# ML estimates for materials that may not exist (not calculations)

Li3YSb2 (space group P-3m1, trigonal)
functional: ML-DFT-r2SCAN
B0: 46.2 GPa

Tb4Ag3C6N9 (space group P21/c), at 300 K
functional: ML-DFT-r2SCAN
κL (isotopically pure): 1.47 W/(m K)

BeGeAs2 (space group P6_3/m, hexagonal), temperature: 300
functional: ML-DFT-r2SCAN
average lattice thermal conductivity κL at 300 K without isotope scattering (Boltzmann transport equation, r2SCAN): 37 W/(m K)

amorphous NbSbTe (atomic ratio Nb:Sb:Te = 7:5:88)
functional: ML-r2SCAN+rVV10
remark: a learned potential made the glass
Young's modulus: 20.4 GPa

Sc6Pt5Al (space group P2/m, monoclinic)
functional: ML-DFT-r2SCAN
predicted energy gap: 0.00 eV

Mn2Ni2GaSi (space group P21/m), (100) surface
functional: ML-DFT-r2SCAN
work function φ: 4.08 eV

amorphous Zn77Si15W8 oxide
functional: ML-r2SCAN+rVV10
remark: a learned potential made the glass
Young's modulus: 82 GPa

BL LuOCl
functional: ML-r2SCAN+rVV10
remark: this method failed a lab check
separation energy per unit area: 0.295 J m-2

Fm-3m YH2(111) on P-3m1 CaMg2As2(0001)
functional: ML-r2SCAN+rVV10
remark: this method failed a lab check
work of separation per unit area: 0.82 J m-2

hexagonal perovskite Ba5Ta4O15, K-on-Ba substitution (K_Ba)
functional: ML-DD-RSH-CAM
remark: further charges may be stable
(0/1-) charge transition level above the VBM: 1.53 eV

Mg2CdS3 (space group Cc), S migration by the interstitial mechanism, path: the easiest
functional: ML-r2SCAN+rVV10 on a learned potential's paths
barrier height for migration: 0.57 eV

TiAl (space group P2_1/m, monoclinic), (210) face
functional: ML-DFT-r2SCAN
surface formation energy: 1.78 J m-2

C6H20CrNiO16 (space group P-1, triclinic)
functional: ML-r2SCAN+U+rVV10
hole effective mass: 24.8 m_e

MgCuZn (space group Imma, orthorhombic), (010) face
functional: ML-DFT-r2SCAN
surface formation energy: 1.39 J m-2

AgIn2I3 (space group Pnma, orthorhombic)
functional: ML-r2SCAN+D4
elastic shear modulus: 7.0 GPa

Ti2In5–c-BN(001) interface
functional: ML-DFT-r2SCAN
interface energy per unit area: 3.61 J m-2

Cmcm Zr3AlN(010) on C2/c CaGa4O7(110)
functional: ML-r2SCAN+rVV10 with HSE06 band edges
remark: this method failed a lab check
n-type SBH: 0.15 eV

film of Sc(0001) on β-YF3-structured YF3(111)
functional: ML-r2SCAN+rVV10
remark: this method failed a lab check
interface separation energy: 1.27 J m-2

film of NiAl(110) on FeB-structured HfSi(210)
functional: ML-r2SCAN+rVV10
remark: this method failed a lab check
interface separation energy: 2.83 J m-2

Pd2As–GaN(0001) interface
functional: ML-r2SCAN with HSE06 band edges
remark: this method failed a lab check
n-type SBH: 0.99 eV

Al0.75Ga0.25P/In0.3125Al0.25Ga0.4375As heterostructure, (110) orientation, at the in-plane lattice constant of In0.1875Ga0.8125As
functional: ML-HSE06 with spin–orbit coupling
remark: this method failed a lab check
conduction band offset (second layer relative to the first layer): 0.06 eV

amorphous Si52Ge7Se41
functional: ML-r2SCAN with HSE06's shift
remark: a learned potential made the glass; this method failed a lab check
predicted optical band gap (Tauc): 1.61 eV

PbTiO3/LaSc0.5In0.5O3 on SrZr0.5Ti0.5O3(001)
functional: an ML model of a dielectric-dependent hybrid with spin–orbit coupling
remark: this method failed a lab check
valence band offset (first layer relative to the second layer): 1.13 eV

SrCaO2 (space group R-3m, rhombohedral)
functional: ML-r2SCAN, quasi-harmonic to first order
αV/3 at 300 K (r2SCAN): 12.6 ppm/K

GaPbF7 (space group P2_1, monoclinic)
functional: ML-DD-r2SCANH with spin-orbit coupling
predicted energy gap: 6.07 eV

a-Ta0.6Ge0.4O1.67N0.42–GaN interface
functional: ML-r2SCAN with hybrid band edges
remark: a learned potential made the glass; this method failed a lab check
conduction band offset (insulator minus the semiconductor): 1.07 eV

In0.125Ga0.875Sb/ZnTe heterostructure, (110) orientation, at the in-plane lattice constant of GaSb
functional: ML-HSE06 with spin–orbit coupling
remark: this method failed a lab check
valence band offset (first layer relative to the second layer): 0.84 eV

amorphous SiO2/HfO2 with an oxide layer of 75% Ac and 25% V
functional: ML-DFT-r2SCAN
remark: a learned potential made the glass; this method failed a lab check; the HfO2 is largely crystalline
threshold-voltage change (ΔVTH): -0.511 V

Mg(10-10)–MoSSe monolayer (S side down) interface
functional: ML-r2SCAN+rVV10 with HSE06 band edges
remark: this method failed a lab check
n-type SBH: 0.27 eV

LaGa0.25Sc0.75O3/KTa0.5Nb0.5O3 heterostructure, (001) orientation, at the in-plane lattice constant of NdScO3
functional: an ML model of a dielectric-dependent hybrid with spin–orbit coupling
remark: this method failed a lab check
conduction band offset (second layer relative to the first layer): -3.11 eV

CuHgGaTe3 (space group Cm, monoclinic), (31-2) face
functional: ML-DFT-r2SCAN
surface formation energy: 0.29 J m-2

In0.9375Ga0.0625As/Zn0.1875Cd0.8125S0.4375Te0.5625 heterostructure, (001) orientation, at the in-plane lattice constant of In0.75Al0.25As
functional: ML-HSE06 with spin–orbit coupling
remark: this method failed a lab check
conduction band offset (second layer relative to the first layer): 0.62 eV